Neural-network predictions for materials that may not exist (not simulated directly)

With ML-DFT (r2SCAN), we obtain for tetragonal Nd7Si6Al7 in No. 127 (remark: 4f levels left out) a predicted band gap of 0.00 eV.